Estimates for ideal, clean interfaces

Compound, Method, Work of separation [J/m²]
Zr3AlN(001) [Cmcm] on a LaGa2(0001) [P6/mmm] substrate, ML-predicted r²SCAN+rVV10, 2.69